glassy Si$_{0.54}$Al$_{0.46}$O$_{1.77}$ was studied in ML-r2SCAN meta-GGA (remark: a learned potential made the glass), where its estimated gap with tail states equals 4.61 eV.

Within ML-r2SCAN meta-GGA, the neutral O vacancy in FeAsO [P2$_{1}$/c, no. 14] (in the oxygen-rich limit) is found to have a formation energy of 3.60 eV.

Within ML-r2SCAN meta-GGA, Sc$_{4}$Pb$_{6}$O$_{15}$ [R3, no. 146] is found to have a mean electron effective mass of 2.01 electron masses.

Al$_{4}$Zn$_{8}$AsP$_{3}$S$_{8}$ [P2$_{1}$2$_{1}$2$_{1}$, no. 19] was studied in ML-r2SCAN and r2SCAN+rVV10, where its electronic permittivity equals 6.08.

Within ML-r2SCAN with HSE06 band edges, antisite Ti on the Te sublattice in SrTiTeO$_{6}$ [P312, no. 149] (at the defect's most favorable μ limit) (remark: further charges may be stable) is found to have a formation energy with Fermi level in mid gap of 2.66 eV.

Within ML-r2SCAN+rVV10, a film of ZnAl$_{2}$O$_{4}$(100) (Fd$\bar{3}$m) on In$_{2}$S$_{3}$(001) (I4$_{1}$/amd) (remark: this method failed a lab check) is found to have a work of separation of 1.53 J/m².

Within ML-RPBE, a Cu$_{2}$HgGeTe$_{4}$(001) slab [I$\bar{4}$2m, no. 121] is found to have an adsorption energy of O by RPBE of 1.64 eV.

A substitutional Sc impurity at the Mg site in α-MgSO$_{4}$ (at the defect's most favorable μ limit) was studied in ML-r2SCAN with HSE06 band edges (remark: further charges may be stable), where its formation energy with Fermi level in mid gap equals 1.47 eV.

Within ML-r2SCAN+rVV10 with HSE06 band edges, Cu$_{2}$ZnGeSe$_{4}$(001) (I$\bar{4}$2m) covered by Ga$_{2}$O$_{3}$(100) (C2/m) is found to have a valence offset (film less substrate) of -3.17 eV.

The Te vacancy in Cl$_{3}$Se$_{2}$Te$_{5}$ [I$\bar{4}$3m, no. 217] was studied in ML-HSE06 hybrid DFT (remark: further charges may be stable), where its transition level above valence band (0/-1) equals 0.55 eV.

Within ML-r2SCAN+rVV10, glassy Zn$_{0.44}$In$_{0.29}$Al$_{0.17}$Si$_{0.1}$O$_{1.33}$ (remark: a learned potential made the glass) is found to have a formation energy of -2.09 eV/atom.

an ordered Hf$_{0.5}$Ti$_{0.5}$C(10$\bar{1}$4) slab [R$\bar{3}$m, no. 166] was studied in ML-r2SCAN meta-GGA, where its adsorption energy of N by r2SCAN equals -0.40 eV.